Q: What does ML-r2SCAN+rVV10 give for YSbS4 (space group #2)?
A: The estimated band gap is 1.41 eV.

Q: What does ML-r2SCAN+U give for NiLuO3 (space group #146)?
A: The formation energy is -2.40 eV per atom.

Task: estimate the ML-r2SCAN result for NiAg4Y5 (space group #123).
Answer: estimated band gap 0.00 eV

Q: What does ML-r2SCAN+U give for LiZr2P3O12 (space group #147) (remark: without LO-TO splitting)?
A: The highest zone-center phonon is 1235 cm⁻¹.

Task: estimate the ML-r2SCAN+rVV10 with HSE06 band edges result for the BP(110)/BeO(10-10) heterointerface.
Answer: valence offset (film less substrate) 3.70 eV

Q: What does ML-r2SCAN give for MnAuC4N4 (space group #215) (remark: without LO-TO splitting)?
A: The highest zone-center phonon is 2415 cm⁻¹.

Task: estimate the ML-r2SCAN+rVV10 result for SrHBr(001) on top of Ni3Se2(10-11) (remark: this method failed a lab check).
Answer: work of separation 0.35 J/m²

Task: estimate the ML-r2SCAN result for Rh7Pd8IrMo14Ta2 (space group #166).
Answer: plasma frequency 3.85 eV

Task: estimate the ML-r2SCAN result for PdRb2Cl2F4 (space group #139).
Answer: hole mass 3.10 m_e

Task: estimate the ML-r2SCAN+rVV10 with HSE06 band edges result for P3121 Te(10-10) on P42/mnm SnO2(100).
Answer: valence offset (film less substrate) 3.40 eV

Q: What does ML-r2SCAN+rVV10 give for AlPd3 (space group #129)?
A: The formation energy is -0.64 eV per atom.

Q: What does ML-r2SCAN give for Sn2K2O3(0001) (space group #166)?
A: The ionization energy is 2.74 eV.

Q: What does ML-r2SCAN give for amorphous Sb17Ge48Se35 (remark: a learned potential made the glass)?
A: The static dielectric constant is 25.0.

Q: What does ML-r2SCAN give for Os3MnTi2 (space group #164)?
A: The plasma frequency is 3.61 eV.

Q: What does ML-r2SCAN+rVV10 with HSE06 band edges give for a Bi monovacancy (VBi) in In2Bi4S9 (space group #165) (defect formation energy minimized over growth conditions) (remark: further charges may be stable)?
A: The formation energy with Fermi level in mid gap is 0.46 eV.

Q: What does ML-HSE06 + spin-orbit coupling give for the interface of InP0.875As0.125 with AlSb0.3125As0.6875, coherently strained to (110)-oriented InP (remark: this method failed a lab check)?
A: The hole barrier from the first layer into the second is -0.26 eV.